Machine-learning estimates for known or invented materials:

Crystal	Symmetry	Theory	Spin polarization at EF [%]
AlNiGa	Imm2, #44	ML-r²SCAN	1
Sc2FeAl	P4/mmm	ML-r²SCAN	-32
Sr₂MoRhO₆	P2₁/c, #14	ML-r2SCAN+U	42
Pb₂FeO₅	Pnma, #62	ML-r2SCAN+U	-1